Predictions of a model fitted to DFT for known or invented materials (not first-principles results)

Crystal & Symmetry & Case & Functional & Remark & E_form at the VBM (q = +1) [eV] \\
\hline
Zn3TeSe2 & Fdd2 & Te on Zn's site, in the growth that favours it most & ML-r²SCAN+rVV10 with HSE06 band edges & further charges may be stable & 1.48 \\
lithiowodginite (Ta₃LiO₈) & - & Cl_O defect, in the growth that favours it most & ML-r²SCAN with HSE06 band edges & further charges may be stable & -2.64 \\
HgZn3Te4 & Pmn21 & interstitial H, in the growth that favours it most & ML-r²SCAN+rVV10 with HSE06 band edges & further charges may be stable & 1.22 \\
IrBiS & P2₁ & I_S defect, in the growth that favours it most & ML-r²SCAN with HSE06 band edges & further charges may be stable & 1.40 \\